Machine-learning estimates, not calculations

Task: estimate the ML-estimated HSE06 result for Sn replacing a Ti atom beside substitutional N on the O sublattice in rutile (TiO2).
Answer: binding energy (positive if they attract) (N_O(+4) + Sn_Ti(0) → N_O–Sn_Ti(+4)) 0.01 eV